# ML estimates for materials that may not exist

With ML-r2SCAN+rVV10, we obtain for Na2Ga2As2O [C2/m] (remark: without LO-TO splitting) a highest phonon wavenumber at q = 0 (without LO–TO splitting) of 668 cm-1. With ML-r2SCAN+U, we obtain for Co2CrO2 [C2/c] (remark: without LO-TO splitting) a highest phonon wavenumber at q = 0 (without LO–TO splitting) of 587 cm-1. Calculations on LiBSe2 [I-42d] with ML-DFT (r2SCAN) (remark: without LO-TO splitting) yield a highest phonon wavenumber at q = 0 (without LO–TO splitting) of 594 cm-1. Calculations on HfZr4Te2Se2 [Pnma] with ML-DFT (r2SCAN) (remark: without LO-TO splitting) yield a highest phonon wavenumber at q = 0 (without LO–TO splitting) of 241 cm-1. Calculations on K2VSiNi12 [Im-3m] with ML-DFT (r2SCAN) (remark: without LO-TO splitting) yield a highest phonon wavenumber at q = 0 (without LO–TO splitting) of 373 cm-1. Calculations on Mg3(VO4)2 [Pnnm] with ML-DFT (r2SCAN) (remark: without LO-TO splitting) yield a highest phonon wavenumber at q = 0 (without LO–TO splitting) of 940 cm-1. Calculations on Ho2BeS4 [Pnma] with ML-DFT (r2SCAN) (remark: without LO-TO splitting) yield a highest phonon wavenumber at q = 0 (without LO–TO splitting) of 561 cm-1. Calculations on AgSb2F11 [Pc] with ML-DFT (r2SCAN) (remark: without LO-TO splitting) yield a highest phonon wavenumber at q = 0 (without LO–TO splitting) of 693 cm-1. With ML-r2SCAN+U, we obtain for Mo5O12 [P213] (remark: without LO-TO splitting) a highest phonon wavenumber at q = 0 (without LO–TO splitting) of 967 cm-1. With ML-DFT (r2SCAN), we obtain for CaLa7Bi7TeO32 [P2] (remark: without LO-TO splitting) a highest phonon wavenumber at q = 0 (without LO–TO splitting) of 682 cm-1. With ML-r2SCAN+U, we obtain for BaSrFe4O7 [Cc] (remark: without LO-TO splitting) a highest phonon wavenumber at q = 0 (without LO–TO splitting) of 709 cm-1. Calculations on BaLi2GeSeS3 [P1] with ML-r2SCAN+rVV10 (remark: without LO-TO splitting) yield a highest phonon wavenumber at q = 0 (without LO–TO splitting) of 419 cm-1. With ML-HSEsol, we obtain for AgSiS2 [I-42d] (remark: without LO-TO splitting) a highest phonon wavenumber at q = 0 (without LO–TO splitting) of 554 cm-1. With ML-r2SCAN+rVV10, we obtain for SrMgF4 [Cmc21] (remark: without LO-TO splitting) a highest phonon wavenumber at q = 0 (without LO–TO splitting) of 546 cm-1. With ML-r2SCAN+U, we obtain for Cs4Mg5ZnF16 [Pc] (remark: without LO-TO splitting) a highest phonon wavenumber at q = 0 (without LO–TO splitting) of 534 cm-1. Calculations on MgScGaO4 [Pnma] with ML-r2SCAN+U (remark: without LO-TO splitting) yield a highest phonon wavenumber at q = 0 (without LO–TO splitting) of 733 cm-1.